Surrogate-model predictions

Compound & Case & Theory & Remark & Result \\
\hline
monoclinic HfO2 & nearest-neighbour configuration of the Be-on-Hf substitution and Al at a site normally held by Hf & ML-HSE06 & shallow levels aren't counted & 0/-1 ionization level above the VBM 1.17 eV \\
4H-SiC & nearest-neighbor pair of an Au atom occupying a Si site and Al replacing a Si atom & ML-HSE06 & - & energy lowering upon pairing, Al_Si(-1) + Au_Si(-2) → Al_Si–Au_Si(-3) -0.67 eV \\